Surrogate-model predictions

TiO₂(101) (I4₁/amd) covered by Ti₃O(101̄0) (P3̄1c) by ML-r2SCAN+rVV10 (remark: this method failed a lab check: work of separation) => work of separation 2.6 J/m²
PdCoO₂(0001) (R3̄m) covered by Co₂Si(001) (Pnma) by ML-r2SCAN+rVV10 => work of separation 4.9 J/m²
P213 CoSi(110) on Fm-3m ThGe(100) by ML-r2SCAN+rVV10 => work of separation 2.3 J/m²
Y₂BiO₂(001) (I4/mmm) covered by Ti₆Ge₅(010) (Ibam) by ML-r2SCAN+rVV10 => work of separation 2.5 J/m²
CdSe(110) (F4̄3m) covered by SrV₂O₆(001) (Pnma) by ML-r2SCAN+rVV10 => work of separation 0.3 J/m²
La₄Ti₃O₁₂(0001) (R3̄) covered by PdCoO₂(011̄2) (R3̄m) by ML-r2SCAN+rVV10 (remark: this method failed a lab check: work of separation) => work of separation 0.9 J/m²
P2/c YTaO4(001) on R-3m NaN3(01-12) by ML-r2SCAN+rVV10 => work of separation 0.8 J/m²
Zr(0001)–SrO-terminated SrTiO₃(001) interface by ML-r2SCAN+rVV10 (remark: this method failed a lab check: a work of adhesion's change between two substrates) => work of separation 1.7 J/m²
LaCuOS(001) (P4/nmm) covered by PdS₂(001) (Pbca) by ML-r2SCAN+rVV10 => work of separation 1 J/m²
Pt(110) (Fm3̄m) covered by ThP(100) (Fm3̄m) by ML-r2SCAN+rVV10 => work of separation 4.4 J/m²
RbGeI₃(100) (Pm3̄m) covered by ZrAl₃(001) (I4/mmm) by ML-r2SCAN+rVV10 (remark: this method failed a lab check: work of separation) => work of separation 0.8 J/m²
Ca₃AsN(100) (Pnma) covered by Li₃Sb(110) (Fm3̄m) by ML-r2SCAN+rVV10 => work of separation 1 J/m²
TlF(001) (Pbcm) covered by CaO₂H₂(0001) (P3̄m1) by ML-r2SCAN+rVV10 => work of separation 0.3 J/m²
SrMg₂Bi₂(0001) (P3̄m1) covered by Ta₂Si(112) (I4/mcm) by ML-r2SCAN+rVV10 (remark: this method failed a lab check: work of separation) => work of separation 2.2 J/m²
Pd₂B(101) (Pnnm) covered by PtTe(0001) (R3̄m) by ML-r2SCAN+rVV10 => work of separation 1.3 J/m²
C2221 Y3TaO7(100) on Ama2 Sr2GeSe4(010) by ML-r2SCAN+rVV10 => work of separation 1.3 J/m²
CuAlS₂(101) (I4̄2d) covered by CaZnF₄(112) (I4₁/a) by ML-r2SCAN+rVV10 => work of separation 1 J/m²
TiN(100) (Fm3̄m) covered by NbP(101) (I4₁md) by ML-r2SCAN+rVV10 => work of separation 1.4 J/m²
LuPd(110) (Pm3̄m) covered by Pd₃Sn(111) (Pm3̄m) by ML-r2SCAN+rVV10 => work of separation 3.1 J/m²
Hf₂Si(001) (I4/mcm) covered by LaRu₂(111) (Fd3̄m) by ML-r2SCAN+rVV10 => work of separation 3.2 J/m²
AlGaN₂(010) (Pmc2₁) [wurtzite (10-10)] covered by KAuO₂(001) (Pmmm) by ML-r2SCAN+rVV10 => work of separation 0.4 J/m²
CdSe(0001)A (P6₃mc) covered by AuSn(0001) (P6₃/mmc) by ML-r2SCAN+rVV10 (remark: this method failed a lab check: work of separation) => work of separation 1.1 J/m²
TiTc(110) (Pm3̄m) covered by Cd(0001) (P6₃/mmc) by ML-r2SCAN+rVV10 => work of separation 2.4 J/m²
I4/mmm TiH2(101) on P3121 IrGe4(0001) by ML-r2SCAN+rVV10 => work of separation 2.2 J/m²